Values estimated by a neural network for materials that may not exist (not calculations):

ML-DFT-r2SCAN predicts that B₂BiClO₆Ra₂ in P2₁/m, No. 11 has a Poisson's ratio σ of 0.30.

ML-DFT-r2SCAN predicts that GeMnZr in P4₂/mmc, No. 131 has a ratio of absorption cross-section to particle volume for a small sphere suspended in water at wavelengths of 700 to 1350 nm of 5.0 μm²/μm³.

ML-r2SCAN+U predicts that F₅FeRbSn in Imma, No. 74 (at 300 K) has a κ_lat (grain size 100 nm) of 0.9 W m⁻¹ K⁻¹.

ML-DFT-r2SCAN predicts that Ag₂F₆FeMn in P2₁/c, No. 14 has a CB1–CB2 separation within the CBM spin channel of 1.7 eV.